Estimated by a model fitted to DFT

{"compound": "Y2O3", "space_group": "Ia-3", "system": "Nb migration by the vacancy mechanism, bixbyite, on Y's site, paired with a vacancy of Y, charge -1", "method": "ML-HSE06", "migration barrier [eV]": 3.27}
{"compound": "Al2O3 (alumina)", "space_group": "R-3c, No. 167", "system": "diffusion of interstitial C, corundum, net charge 0", "method": "surrogate r2SCAN", "migration barrier [eV]": 2.55}
{"compound": "ZnO (zinc oxide)", "space_group": "P63mc, No. 186", "system": "diffusion of interstitial I, wurtzite, triply positive", "method": "ML-predicted r2SCAN", "migration barrier [eV]": 0.93}
{"compound": "ZnTe (zinc telluride)", "space_group": "F-43m, No. 216", "system": "diffusion of interstitial Ge, zinc-blende, net charge 0", "method": "estimated HSE06", "migration barrier [eV]": 0.55}
{"compound": "GaAs", "space_group": "F-43m", "system": "W migration by the interstitial mechanism, zinc-blende, charge +3", "method": "ML-HSE06", "migration barrier [eV]": 1.68}
{"compound": "SiGe", "space_group": "F-43m, No. 216", "system": "diffusion of interstitial Mn, ordered zinc-blende, doubly positive", "method": "ML-HSE06", "migration barrier [eV]": 0.75}
{"compound": "SiC", "space_group": "P63mc", "system": "S migration by the interstitial mechanism, 4H, charge -2", "method": "estimated r2SCAN", "migration barrier [eV]": 1.55}
{"compound": "BN", "space_group": "F-43m", "system": "Cr migration by the interstitial mechanism, zinc-blende, charge +2", "method": "estimated HSE06", "migration barrier [eV]": 2.58}
{"compound": "ZrN", "space_group": "Fm-3m", "system": "I migration by the vacancy mechanism, rock-salt, on Zr's site, paired with a vacancy of Zr", "method": "ML-estimated r2SCAN", "migration barrier [eV]": 3.82}
{"compound": "LaAlO3 (lanthanum aluminate)", "space_group": "R-3c, No. 167", "system": "diffusion of interstitial Ga, rhombohedral, singly positive", "method": "ML-predicted HSE06", "migration barrier [eV]": 1.26}
{"compound": "GaP (gallium phosphide)", "space_group": "F-43m, No. 216", "system": "diffusion of interstitial Si, zinc-blende, doubly positive", "method": "ML-estimated r2SCAN", "migration barrier [eV]": 1.16}
{"compound": "Si (silicon)", "space_group": "Fd-3m, No. 227", "system": "diffusion of interstitial Zn, diamond-cubic, singly positive", "method": "surrogate HSE06", "migration barrier [eV]": 0.48}
{"compound": "GeO2 (germanium dioxide)", "space_group": "P42/mnm, No. 136", "system": "Ge-vacancy-assisted migration of Ge-site C, rutile, net charge -4", "method": "ML-estimated r2SCAN", "migration barrier [eV]": 2.48}
{"compound": "TiN (titanium nitride)", "space_group": "Fm-3m, No. 225", "system": "Ti-vacancy-assisted migration of Ti-site Sc, rock-salt", "method": "ML-estimated r2SCAN", "migration barrier [eV]": 4.05}
{"compound": "TiO2 (titanium dioxide)", "space_group": "P42/mnm, No. 136", "system": "Ti-vacancy-assisted migration of Ti-site Fe, rutile, net charge -5", "method": "surrogate r2SCAN", "migration barrier [eV]": 1.69}
{"compound": "La2O3", "space_group": "P-3m1", "system": "Ta migration by the interstitial mechanism, hexagonal, charge +2", "method": "ML-estimated r2SCAN", "migration barrier [eV]": 1.67}